Approximate values from a learned model for possibly hypothetical materials (not first-principles results).

Task: estimate the ML model of the study of a defect (r²SCAN, against HSE06's band edges) result for interstitial Cu in Ba2Ta2O7 [Cmcm] (remark: further charges may be stable).
Answer: defect's formation energy in mid-gap, under the growth that favours it 0.16 eV

Task: estimate the ML-r2SCAN result for CuSc2AsS2 [R3m].
Answer: hole mass 0.51 m_e

Task: estimate the ML-r2SCAN result for a (-211) slab of K6PbMgSc4S12 [P-1].
Answer: surface energy 0.35 J/m²

Q: What does ML-r2SCAN give for a (111) slab of YGeO3 [Pban] (from the bulk band edges)?
A: The ionization potential is 5.97 eV.